According to ML-r²SCAN, triclinic Fe21Y15Sb7C8 (P-1) has a C12 of 56 GPa. According to ML-r²SCAN, rhombohedral Sc8C3ON3 (R-3m) has a C12 of 87 GPa. According to ML-r²SCAN, orthorhombic GaIrRhCa2 (Imm2) has a C12 of 66 GPa. At the ML-r²SCAN level, orthorhombic Ca3BHO4 (Pnma) shows a C12 of 55 GPa. At the ML-r²SCAN level, orthorhombic sodium trithiophosphate (Na3POS3) (Cmc2_1) shows a C12 of 19 GPa. At the ML-r²SCAN level, trigonal Cr7Ge4MoRu5F (P-3m1) shows a C12 of 113 GPa. At the ML-r²SCAN level, cubic ScGaNb4 (Fm-3m) shows a C12 of 126 GPa. At the ML-r²SCAN level, orthorhombic Al5ZnHf2 (Pbam) shows a C12 of 66 GPa. According to ML-r²SCAN, orthorhombic Rh4Zn3Ti (Pnma) has a C12 of 138 GPa. According to ML-r²SCAN, monoclinic Pd2Sc3Si4 (C2/m) has a C12 of 94 GPa. At the ML-r2SCAN+rVV10 level, orthorhombic C6H13IN2 (Cmc2_1) shows a C12 of 8 GPa. At the ML-r²SCAN level, orthorhombic ReCo7Ga4Ca8C4 (Cmmm) shows a C12 of 37 GPa. At the ML-r²SCAN level, rhombohedral Mg9LaSr2 (R-3m) shows a C12 of 20 GPa. At the ML-r²SCAN level, SrLa3In8 (R3m) shows a C12 of 33 GPa. According to ML-r²SCAN, orthorhombic Sn7Cu2Zn7N8 (Pmm2) has a C12 of 62 GPa. According to ML-r2SCAN+rVV10, tetragonal SnAu4Sr2Sb3 (P-4m2) has a C12 of 60 GPa.